Crystal  Functional  Electron barrier [eV]
AgMg(110)/BaO-terminated cubic perovskite-type BaSnO3(001)  ML-r²SCAN+rVV10 with HSE06 band edges  -0.40
Ag(001) on LaPO4(010) (monazite structure)  ML-r²SCAN+rVV10 with HSE06 band edges  3.41